B substituting for C (B_C) in SiC in R3m, #160 was studied in ML-r2SCAN with HSE06 band edges (remark: further charges may be stable), where its transition level above valence band (0/-1) equals 0.92 eV. Within ML-hybrid DFT (HSE06), interstitial F (F_i) in CsSeO3F in P21, #4 (remark: further charges may be stable) is found to have a transition level above valence band (0/-1) of 2.26 eV. Si substituting for N (Si_N) in Al2(CN2)3 in R-3c, #167 was studied in ML-r2SCAN with HSE06 band edges (remark: further charges may be stable), where its transition level above valence band (0/-1) equals 3.16 eV. Within ML-r2SCAN with HSE06 band edges, Nb substituting for Ti (Nb_Ti) in Ba2Ti4O9F2 in C2/m, #12 (remark: further charges may be stable) is found to have a transition level above valence band (0/-1) of 4.10 eV. Mo on Ti's site in Zn2TiO4 in P4322 was studied in ML-r2SCAN with HSE06 band edges (remark: further charges may be stable), where its transition level above valence band (0/-1) equals 3.82 eV. Interstitial H in Ba3SiO5 in P-43m was studied in ML-DD-RSH-CAM (remark: further charges may be stable), where its transition level above valence band (0/-1) equals 4.69 eV. F substituting for O (F_O) in ZnO2 in Pa-3, #205 was studied in ML-hybrid DFT (HSE06) (remark: further charges may be stable), where its transition level above valence band (0/-1) equals 1.01 eV. A C vacancy defect (Vac_C) in K2Ca6C4O15 in P2/c, #13 was studied in ML-r2SCAN with HSE06 band edges (remark: further charges may be stable), where its transition level above valence band (0/-1) equals 2.76 eV. Within ML-hybrid DFT (HSE06), Se substituting for O (Se_O) in Ac2Cu2B2O7 in Fddd, #70 (remark: further charges may be stable) is found to have a transition level above valence band (0/-1) of 2.95 eV. A P vacancy defect (Vac_P) in LaGa2P3 in Cmc21, #36 was studied in ML-r2SCAN+rVV10 with HSE06 band edges (remark: further charges may be stable), where its transition level above valence band (0/-1) equals 0.74 eV. A Ta vacancy defect (Vac_Ta) in CaLa2Ta2O9 in Cmc21, #36 was studied in ML-hybrid DFT (HSE06) (remark: further charges may be stable), where its transition level above valence band (0/-1) equals 1.59 eV. Within ML-r2SCAN+rVV10 with HSE06 band edges, Li on Ga's site in InGaAlSb3 in Imm2 (remark: further charges may be stable) is found to have a transition level above valence band (0/-1) of 0.01 eV. Ho substituting for Y (Ho_Y) in YSc3O6 in P21/m, #11 was studied in ML-r2SCAN with HSE06 band edges (remark: further charges may be stable; 4f levels left out), where its transition level above valence band (0/-1) equals 4.52 eV. Within ML-DD-RSH-CAM, Mg substituting for La (Mg_La) in LaBO3 in P21/m, #11 (remark: further charges may be stable) is found to have a transition level above valence band (0/-1) of 1.96 eV. Within ML-r2SCAN+rVV10 with HSE06 band edges, As substituting for Te (As_Te) in α-GaGeTe (remark: further charges may be stable) is found to have a transition level above valence band (0/-1) of 0.00 eV. An interstitial H atom (H_i) in RuOs3P8 in P2/m, #10 was studied in ML-r2SCAN with HSE06 band edges (remark: further charges may be stable), where its transition level above valence band (0/-1) equals 1.19 eV. Mg on Al's site in AlICl6 in P21 was studied in ML-r2SCAN+rVV10 with HSE06 band edges (remark: further charges may be stable), where its transition level above valence band (0/-1) equals 1.55 eV. N substituting for O (N_O) in Pd3V2O2(PO4)4 in P-1, #2 was studied in ML-r2SCAN with HSE06 band edges (remark: further charges may be stable), where its transition level above valence band (0/-1) equals 1.50 eV. A Mo-on-Hf antisite (Mo_Hf) in trigonal HfMo2O8 in P-31c, #163 was studied in ML-DD-RSH-CAM (remark: further charges may be stable), where its transition level above valence band (0/-1) equals 4.38 eV. Within ML-hybrid DFT (HSE06), O substituting for F (O_F) in Ba(AsF6)F in P-1, #2 (remark: further charges may be stable) is found to have a transition level above valence band (0/-1) of 2.73 eV. N substituting for O (N_O) in LuPO4 in I41/amd, #141 was studied in ML-r2SCAN with HSE06 band edges (remark: further charges may be stable), where its transition level above valence band (0/-1) equals 2.92 eV. Cl substituting for Te (Cl_Te) in Mg3CdTe4 in P-43m, #215 was studied in ML-r2SCAN+rVV10 with HSE06 band edges (remark: further charges may be stable), where its transition level above valence band (0/-1) equals 2.42 eV. Mn substituting for Be (Mn_Be) in BeSO4·4H2O in I-4c2, #120 was studied in ML-r2SCAN with HSE06 band edges (remark: further charges may be stable), where its transition level above valence band (0/-1) equals 6.42 eV. Li substituting for Mg (Li_Mg) in BaCa2MgSi2O8 in P-3m1, #164 was studied in ML-r2SCAN with HSE06 band edges (remark: further charges may be stable), where its transition level above valence band (0/-1) equals 1.29 eV.